NbKZnO4 (space group P2_1/m); ML-r2SCAN; electron density of states mass 1.21 m_e
Rh2Pd3Ni9Cu2Cr (space group P4/mmm); ML-r2SCAN; density 10.0 g/cm³